Learned estimates of DFT results for materials that may not exist.

formula, functional, remark, static dielectric constant
amorphous La0.53Ti0.24Hf0.23O1.735, ML-r2SCAN meta-GGA, a learned potential made the glass, 23
amorphous Zn0.64Hf0.36O1.36, ML-r2SCAN meta-GGA, a learned potential made the glass, 16
amorphous Ga0.16Te0.16Se0.68, ML-r2SCAN meta-GGA, a learned potential made the glass, 16
amorphous Ca0.92Hf0.08O1.08, ML-r2SCAN meta-GGA, a learned potential made the glass, 14
amorphous Sr0.54Ti0.46O1.46, ML-r2SCAN meta-GGA, a learned potential made the glass, 15
amorphous Al0.79W0.13Si0.08O1.735, ML-r2SCAN meta-GGA, a learned potential made the glass, 8
amorphous Hf0.57Ti0.26B0.17O1.915, ML-r2SCAN meta-GGA, a learned potential made the glass, 18
amorphous Ta0.39Si0.38Hf0.23O2.195, ML-r2SCAN meta-GGA, a learned potential made the glass, 10